{"formula": "Th4Ge3S", "sg": "I4/mmm", "xc": "ML-r2SCAN+rVV10", "estimated energy band gap [eV]": 0.00}